Estimated by a model fitted to DFT

{"formula": "P42/mnm MgSb2O6(100) on Fm-3m CaO(100)", "xc": "surrogate r²SCAN+rVV10", "work of interfacial separation [J/m^2]": 0.66}
{"formula": "Pt(110)/Mo₃Al₂C(110) junction", "xc": "surrogate r²SCAN+rVV10", "work of interfacial separation [J/m^2]": 5.78}
{"formula": "Fm-3m Li2S(111) on F-43m BN(110)", "xc": "surrogate r²SCAN+rVV10", "work of interfacial separation [J/m^2]": 0.8}
{"formula": "Ta(110)/AlN(112̄0) junction", "xc": "surrogate r²SCAN+rVV10", "remark": "this method failed a lab check: work of separation", "work of interfacial separation [J/m^2]": 2.55}
{"formula": "Im-3m Cr(100) on Fm-3m Th(110)", "xc": "surrogate r²SCAN+rVV10", "work of interfacial separation [J/m^2]": 2.36}
{"formula": "Pb(100)/triclinic HfZrO₄(101) [baddeleyite (-101)] junction", "xc": "surrogate r²SCAN+rVV10", "remark": "this method failed a lab check: work of separation", "work of interfacial separation [J/m^2]": 0.6}
{"formula": "Cu₃Au(110)/MnIr(112) junction", "xc": "surrogate r²SCAN+rVV10", "work of interfacial separation [J/m^2]": 4.12}
{"formula": "LaPb₃(111)/NbAs₂(101̄) junction", "xc": "surrogate r²SCAN+rVV10", "work of interfacial separation [J/m^2]": 1.23}
{"formula": "R-3m HgIn(01-12) on P21/c MoO2(10-1)", "xc": "surrogate r²SCAN+rVV10", "work of interfacial separation [J/m^2]": 0.9}
{"formula": "R-3m CuGaO2(01-12) on R3m CsGeI3(11-20)", "xc": "surrogate r²SCAN+rVV10", "work of interfacial separation [J/m^2]": 0.35}
{"formula": "Ibam Ba2ZnSb2(010) on Fd-3m C(100)", "xc": "surrogate r²SCAN+rVV10", "work of interfacial separation [J/m^2]": 0.9}
{"formula": "CuAl(001)/KPrS₂(101̄4) junction", "xc": "surrogate r²SCAN+rVV10", "remark": "this method failed a lab check: work of separation", "work of interfacial separation [J/m^2]": 1.05}
{"formula": "SrGa₄(103)/Al(110) junction", "xc": "surrogate r²SCAN+rVV10", "work of interfacial separation [J/m^2]": 1.34}
{"formula": "Fd-3m HfW2(111) on Pnma BeAl2O4(100)", "xc": "surrogate r²SCAN+rVV10", "remark": "this method failed a lab check: work of separation", "work of interfacial separation [J/m^2]": 3.02}
{"formula": "YbIn(111)/Ru(0001) junction", "xc": "surrogate r²SCAN+rVV10", "work of interfacial separation [J/m^2]": 3}
{"formula": "GaAs(110)/CdSiAs₂(101) junction", "xc": "surrogate r²SCAN+rVV10", "work of interfacial separation [J/m^2]": 0.69}
{"formula": "Fm-3m Li2Te(111) on R-3m CaGa2As2(10-14)", "xc": "surrogate r²SCAN+rVV10", "work of interfacial separation [J/m^2]": 0.6}
{"formula": "Cmcm CrB(010) on I-42d MgGeP2(001)", "xc": "surrogate r²SCAN+rVV10", "remark": "this method failed a lab check: work of separation", "work of interfacial separation [J/m^2]": 3.41}
{"formula": "Pnma YF3(010) on Imma SiB3(010)", "xc": "surrogate r²SCAN+rVV10", "work of interfacial separation [J/m^2]": 0.58}
{"formula": "Im-3m K(111) on P-3m1 AgScSe2(10-10)", "xc": "surrogate r²SCAN+rVV10", "remark": "this method failed a lab check: work of separation", "work of interfacial separation [J/m^2]": 0.85}
{"formula": "Mo(100)/BaHBr(001) junction", "xc": "surrogate r²SCAN+rVV10", "remark": "this method failed a lab check: work of separation", "work of interfacial separation [J/m^2]": 0.83}
{"formula": "NbC(100)/hexagonal MoS₂(0001) junction", "xc": "surrogate r²SCAN+rVV10", "remark": "this method failed a lab check: work of separation", "work of interfacial separation [J/m^2]": 0.69}
{"formula": "Pd₂₀Te₇(112̄0)/Al₂TiO₅(011) junction", "xc": "surrogate r²SCAN+rVV10", "remark": "this method failed a lab check: work of separation", "work of interfacial separation [J/m^2]": 0.54}
{"formula": "CuTe(001)/In₄Sn₃O₁₂(001) junction", "xc": "surrogate r²SCAN+rVV10", "remark": "this method failed a lab check: work of separation", "work of interfacial separation [J/m^2]": 0.36}